A fitted model's guesses (not calculations)

At the ML-r²SCAN+rVV10 level, I4/m Ti4O5(001) on P63/mmc MoSe2(0001) (remark: this method failed a lab check) shows a work of separation W_sep of 0.91 J m-2.
According to ML-r2SCAN meta-GGA, Ag alloyed with F (T = 550 K) has a Gibbs free energy of grain boundary segregation of -0.62 eV.
According to ML-HSE06 hybrid DFT, La4Se3 (R-3m) has an estimated E_gap of 0.00 eV.
According to ML-r2SCAN meta-GGA, glassy 81SiO2·19Sc2O3 (remark: a learned potential made the glass) has a formation energy per atom of -3.12 eV/atom.
According to ML-r²SCAN+rVV10, Ca2HgZnS4 (I-4) has a shear modulus G of 9.0 GPa.
According to ML-r2SCAN meta-GGA, SrGa3Au9O14 (P1, No. 1) has a conduction-band effective mass of 1.64 mₑ.
At the ML-r2SCAN meta-GGA level, Y2O (I41/amd, No. 141) shows a bulk resistivity at room temperature of 71 μΩ·cm.
According to ML-r²SCAN+rVV10, a BiScSe2(100) slab (P21/m, No. 11) has a work function φ of 4.59 eV.